Machine-learning estimates, not calculations

I4/mcm Nb5Ge3 (110) covered by P63/mmc NbSe2 (0001) was studied in estimated r2SCAN+rVV10, where its work of separation (WoS) equals 2.01 J m⁻².
P41212 Ti5Si4 (001) covered by Fd-3m MgCu2 (100) was studied in estimated r2SCAN+rVV10, where its work of separation (WoS) equals 3.38 J m⁻².
Within estimated r2SCAN+rVV10, P4/mmm MnAl(001) on I-4 Zr3Te(101) is found to have a work of separation (WoS) of 3.07 J m⁻².
Within estimated r2SCAN+rVV10, Pm-3m CuAu3 (100) covered by P-6m2 WC (10-10) is found to have a work of separation (WoS) of 3.42 J m⁻².
P63mc BeO (11-20) covered by Cmcm SrSn (001) was studied in estimated r2SCAN+rVV10 (remark: this method failed a lab check: work of separation), where its work of separation (WoS) equals 0.37 J m⁻².
Fm-3m Li2Se (111) covered by C2/m AlNbO4 (110) was studied in estimated r2SCAN+rVV10, where its work of separation (WoS) equals 0.81 J m⁻².
zircon-structured YVO4 (100) with a Mg (0001) overlayer was studied in estimated r2SCAN+rVV10 (remark: this method failed a lab check: a work of adhesion's change between two substrates), where its interfacial cleavage energy equals 0.75 J m⁻².
P21/m MoTe2 (001) covered by P4/mcc NbTe4 (110) was studied in estimated r2SCAN+rVV10, where its work of separation (WoS) equals 0.24 J m⁻².
Within estimated r2SCAN+rVV10, Pmn21 Cu2CdSiSe4(110) on I41/amd NbBO4(100) is found to have a work of separation (WoS) of 0.46 J m⁻².
litharge-structured PbO (001) with a Nb (110) overlayer was studied in estimated r2SCAN+rVV10 (remark: this method failed a lab check: a work of adhesion's change between two substrates), where its interfacial cleavage energy equals 0.72 J m⁻².
Ibam Ba2ZnSb2 (010) covered by Pm-3m ThRh3 (110) was studied in estimated r2SCAN+rVV10 (remark: this method failed a lab check: work of separation), where its work of separation (WoS) equals 2.06 J m⁻².
Within estimated r2SCAN+rVV10, I4/mmm Ba2SnO4 (001) covered by I-43d Y2C3 (100) (remark: this method failed a lab check: work of separation) is found to have a work of separation (WoS) of 1.08 J m⁻².
Within estimated r2SCAN+rVV10, Cmcm SrSn (010) covered by C2/m NbTe2 (10-1) is found to have a work of separation (WoS) of 0.71 J m⁻².
C2/c Ta2O5 (100) covered by P-3m1 MgCl2 (0001) was studied in estimated r2SCAN+rVV10, where its work of separation (WoS) equals 0.24 J m⁻².
Within estimated r2SCAN+rVV10, P21/m TiS3 (001) covered by I-42m NiSi3P4 (100) is found to have a work of separation (WoS) of 0.18 J m⁻².
P63/mmc MnAs (10-10) covered by C2/m Pt3Si (11-1) was studied in estimated r2SCAN+rVV10, where its work of separation (WoS) equals 2.29 J m⁻².